Machine-learning estimates, not calculations

| Compound | Theory | Remark | Ideal work of separation [J/m²] |
|---|---|---|---|
| cubic HfPdSn(110) on tetragonal Ga$_2$AsP(100) [zincblende (110)] | ML-predicted r2SCAN+rVV10 | - | 1.85 |
| Im-3m W(110) on Pm-3m ErMg(111) | ML-predicted r2SCAN+rVV10 | - | 3.26 |
| tetragonal Ir$_3$Si(001) on cubic TlBr(100) | ML-predicted r2SCAN+rVV10 | this method failed a lab check: work of separation | 0.65 |
| antiperovskite Na$_3$OCl(110) on cubic NaF(100) | ML-predicted r2SCAN+rVV10 | - | 0.37 |
| monoclinic Nb$_6$C$_5$(11$\bar{1}$) on bcc Mo(100) | ML-predicted r2SCAN+rVV10 | - | 4.25 |
| Pnma HfSi(001) on Pnma IrGe(011) | ML-predicted r2SCAN+rVV10 | - | 2.75 |
| tetragonal MoSi$_2$(001) on antifluorite Li$_2$O(111) | ML-predicted r2SCAN+rVV10 | this method failed a lab check: work of separation | 0.54 |
| tetragonal ZrAl$_3$(001) on stannite Ag$_2$ZnSnS$_4$(110) | ML-predicted r2SCAN+rVV10 | this method failed a lab check: work of separation | 1.41 |
| tetragonal Ti$_2$N(110) on hexagonal CdSe(11$\bar{2}$0) | ML-predicted r2SCAN+rVV10 | this method failed a lab check: work of separation | 2.49 |
| cubic LiZn(111) on cubic Ca(111) | ML-predicted r2SCAN+rVV10 | - | 1.04 |
| TiSi$_2$(111) (Fddd) on fluorite-type PtIn$_2$(111) | ML-predicted r2SCAN+rVV10 | - | 1.68 |
| I4/mmm TiGa3(101) on P3221 SiO2(10-10) | ML-predicted r2SCAN+rVV10 | this method failed a lab check: work of separation | 2.61 |
| α-MoB(001) on cubic Cu$_3$NbS$_4$(100) | ML-predicted r2SCAN+rVV10 | this method failed a lab check: work of separation | 1.09 |
| ε-ZnO$_2$H$_2$(001) on orthorhombic BaBr$_2$(100) | ML-predicted r2SCAN+rVV10 | - | 0.88 |
| Fd-3m Si(111) on C2/m ZnV2O6(001) | ML-predicted r2SCAN+rVV10 | - | 1.52 |
| B2 YAg(111) on fcc Pd(111) | ML-predicted r2SCAN+rVV10 | - | 3.87 |